{"compound": "Sm3FeO6", "space_group": "Cmc21, #36", "system": "H at an interstitial site", "method": "ML-DFT-HSE06", "remark": "further charges may be stable; 4f levels left out", "E(+1/0) - E_VBM [eV]": 3.16}
{"compound": "Al2Mo3O12", "space_group": "Pbcn, #60", "system": "H at an interstitial site", "method": "ML-DFT-HSE06", "remark": "further charges may be stable", "E(+1/0) - E_VBM [eV]": 3.76}
{"compound": "CaO", "space_group": "Pbcm, #57", "system": "Ca interstitial", "method": "ML-DFT-HSE06", "remark": "further charges may be stable", "E(+1/0) - E_VBM [eV]": 5.17}
{"compound": "AuPS4", "space_group": "P-1, #2", "system": "Mg atom occupying a S lattice site", "method": "ML-DFT-HSE06", "remark": "further charges may be stable", "E(+1/0) - E_VBM [eV]": 0.74}
{"compound": "InAs", "space_group": "P63mc", "system": "interstitial In", "method": "ML-DD-RSH-CAM", "remark": "further charges may be stable", "E(+1/0) - E_VBM [eV]": 0.52}
{"compound": "BaSi4O9", "space_group": "P321", "system": "Cr on Si's site", "method": "ML-r2SCAN with HSE06 band edges", "remark": "further charges may be stable", "E(+1/0) - E_VBM [eV]": 1.80}
{"compound": "Na3AlCr2S6", "space_group": "C2/m", "system": "Al vacancy", "method": "ML-r2SCAN+rVV10 with HSE06 band edges", "remark": "further charges may be stable", "E(+1/0) - E_VBM [eV]": 0.72}
{"compound": "RhGeTe", "space_group": "Pbca, #61", "system": "F atom occupying a Te lattice site", "method": "ML-r2SCAN with HSE06 band edges", "remark": "further charges may be stable", "E(+1/0) - E_VBM [eV]": 0.46}
{"compound": "YScO2(O2)", "space_group": "Cm", "system": "Si on O's site", "method": "ML-r2SCAN with HSE06 band edges", "remark": "further charges may be stable", "E(+1/0) - E_VBM [eV]": 2.79}
{"compound": "CuCrZrS4", "space_group": "P4122", "system": "Br on S's site", "method": "ML-DFT-HSE06", "remark": "further charges may be stable", "E(+1/0) - E_VBM [eV]": 1.11}
{"compound": "Mg5Se4O", "space_group": "Immm, #71", "system": "O interstitial", "method": "ML-DFT-HSE06", "remark": "further charges may be stable", "E(+1/0) - E_VBM [eV]": 0.01}
{"compound": "ordered Sr0.5Ca0.5O", "space_group": "I41/amd, #141", "system": "Sc atom occupying a Sr lattice site", "method": "ML-r2SCAN with HSE06 band edges", "remark": "further charges may be stable", "E(+1/0) - E_VBM [eV]": 4.90}